Machine-learning estimates, not calculations

1. Nb₃Au (100)/MoP (10-11) junction: surrogate r²SCAN+rVV10 work of separation 3.81 J m⁻²
2. Cu₂O (111)/CaSe (100) junction: surrogate r²SCAN+rVV10 work of separation 1.06 J m⁻²
3. ScAs (100)/TaN (11-20) (P-6m2) junction: surrogate r²SCAN+rVV10 work of separation 2.14 J m⁻²
4. Hf₂Si (101)/KF (100) junction: surrogate r²SCAN+rVV10 (remark: this method failed a lab check: work of separation) work of separation 0.75 J m⁻²
5. Ag (100)/ZrW₂ (111) junction: surrogate r²SCAN+rVV10 work of separation 3.15 J m⁻²
6. CoSi₂ (110)/YFeO₃ (100) junction: surrogate r²SCAN+rVV10 (remark: this method failed a lab check: work of separation) work of separation 2.21 J m⁻²
7. I-42d AgAlSe2(110) on P-4m2 Si3Ge(210) [diamond structure (310)]: surrogate r²SCAN+rVV10 work of separation 1.37 J m⁻²
8. Co₂MnGe (100)/TaS₂ (0001) junction: surrogate r²SCAN+rVV10 work of separation 2.24 J m⁻²
9. RbCaF₃ (100)/La₃TaO₇ (110) junction: surrogate r²SCAN+rVV10 work of separation 0.72 J m⁻²
10. P-1 Bi4O7(100) on Pnnm InS(010): surrogate r²SCAN+rVV10 work of separation 0.67 J m⁻²
11. FeNi₃ (110)/PbS (100) junction: surrogate r²SCAN+rVV10 (remark: this method failed a lab check: work of separation) work of separation 2.11 J m⁻²
12. Rh (001)–TiSi-terminated Ti₅Si₃ (0001) interface: surrogate r²SCAN+rVV10 (remark: this method has passed no lab check, and failed one on pairs that react) work of separation 5.25 J m⁻²
13. AlB2-type YSi₂ (10-10)/Ti₅Te₄ (100) junction: surrogate r²SCAN+rVV10 work of separation 0.5 J m⁻²
14. Ti₂GaC (0001)/RuAl (111) junction: surrogate r²SCAN+rVV10 work of separation 5.03 J m⁻²
15. Pb (111)/TlBiS₂ (0001) junction: surrogate r²SCAN+rVV10 (remark: this method failed a lab check: work of separation) work of separation 0.36 J m⁻²
16. Sn (110)/MnO (100) junction: surrogate r²SCAN+rVV10 (remark: this method failed a lab check: work of separation) work of separation 0.72 J m⁻²
17. Bi (0001)/HfGe₂ (010) junction: surrogate r²SCAN+rVV10 work of separation 0.96 J m⁻²
18. BP (110)/Ca₃GeO (121) junction: surrogate r²SCAN+rVV10 work of separation 1.18 J m⁻²
19. F-43m CuCl(110) on P21/m PbTi3O7(100): surrogate r²SCAN+rVV10 work of separation 0.56 J m⁻²
20. Rh₂P (111)/CuInO₂ (01-12) junction: surrogate r²SCAN+rVV10 (remark: this method failed a lab check: work of separation) work of separation 1.38 J m⁻²
21. I-43d Cu15Si4(100) on Fm-3m NaF(100): surrogate r²SCAN+rVV10 (remark: this method failed a lab check: work of separation) work of separation 0.5 J m⁻²
22. Mo₂B (001)/Bi₂TeO₆ (010) junction: surrogate r²SCAN+rVV10 (remark: this method failed a lab check: work of separation) work of separation 3.81 J m⁻²
23. Na (110)/VH₂ (111) junction: surrogate r²SCAN+rVV10 work of separation 0.91 J m⁻²
24. Ni₃B (011)/YRh₂ (100) junction: surrogate r²SCAN+rVV10 work of separation 3.53 J m⁻²
25. Fe₃Al₂Si₄ (001)/Li₃N (10-10) junction: surrogate r²SCAN+rVV10 (remark: this method failed a lab check: work of separation) work of separation 1.66 J m⁻²
26. CuPd(110) on O-ended PtCoO2(0001) (delafossite structure): surrogate r²SCAN+rVV10 (remark: this method has passed no lab check, and failed one on pairs that react) work of separation 2.84 J m⁻²
27. Fm-3m CaO(100) on I-42d CaGeN2(001): surrogate r²SCAN+rVV10 work of separation 0.97 J m⁻²
28. Cu (110)/TiAlN₂ (110) [rock salt (100)] junction: surrogate r²SCAN+rVV10 work of separation 1.79 J m⁻²
29. WC (11-20)/Ba₅Ta₄O₁₅ (0001) junction: surrogate r²SCAN+rVV10 (remark: this method failed a lab check: work of separation) work of separation 1.73 J m⁻²
30. CoPt (100)/YTaO₄ (010) junction: surrogate r²SCAN+rVV10 (remark: this method failed a lab check: work of separation) work of separation 1.07 J m⁻²
31. AlB₂ (0001)/cubic ZnS (111)B junction: surrogate r²SCAN+rVV10 (remark: this method failed a lab check: work of separation) work of separation 0.78 J m⁻²
32. Mg (0001)–MoN-terminated MoN (11−20) interface: surrogate r²SCAN+rVV10 (remark: this method has passed no lab check, and failed one on pairs that react) work of separation 2.35 J m⁻²